At the ML-r2SCAN+rVV10 level, cubic elpasolite Cs2KYF6(110) shows a specific surface energy of 0.45 J m⁻².
At the ML-r²SCAN level, a neutral vacant Pd site (Va_Pd) in LaPd2P2 (I4/mmm, No. 139) (Pd-rich growth conditions) shows an E_f of 0.85 eV.
According to ML-r²SCAN, Pd9Al2Sn (R-3m, No. 166) has a bulk elastic modulus of 169 GPa.
According to ML-DD-RSH-CAM, a Si dopant on an Al site (Si_Al) in MgAlSbTe (R3m, No. 160) (remark: further charges may be stable) has an acceptor level (0/-) above E_v of 2.01 eV.